Estimates, from a fitted model

Columns: ML-estimated bulk modulus [GPa]; ML-estimated volume per atom [Å³/atom]; ML-estimated thermal conductivity κ [W/(cm K)]
Li2MgMo2O12H8: 30.6, 10.99, 0.018
MgNiSi2O6: 139, 10.01, 0.062
SrAs3: 41.4, 25.1, 0.012
CuSe0.5O0.5: 67, 15.02, 0.021
TaZrSb: 132, 20.6, 0.15
tetragonal Ti0.96V0.04O2 (P42/mnm, no. 136): 218, 10.38, 0.059
RuB3: 274, 8.37, 0.58
PbMg2Se4: 37.9, 25.3, 0.008
GdNi0.9Pd0.1P2: 111, 16.85, 0.10
PbFe2Si2O8: 89, 12.65, 0.030
ScRu3.2Si0.8: 223, 14.74, 0.11
C4Na8SrO7: 41.7, 14.02, 0.020
C0.99O0.01: 396, 5.98, 13
monoclinic Ru4B5 (C2/m, no. 12): 312, 9.54, 0.8
Na2.98K0.02P: 26.3, 23.9, 0.020
Eu2H2BrF5: 36.3, 15.08, 0.015
Ba3Sb2O8: 75, 16.35, 0.021
Zr0.9Ti0.1CoBi: 125, 19.52, 0.075
Ti0.25Sn0.75O2: 199, 11.48, 0.18
PRh: 192, 13.83, 0.15
Zn0.89Ba0.11S: 67, 20.8, 0.021
Mg10ScFe2: 55, 20.5, 0.14
K2Ca(RuO3)2: 88, 14.01, 0.029
Mn0.85Hf0.15RhSi: 169, 13.87, 0.059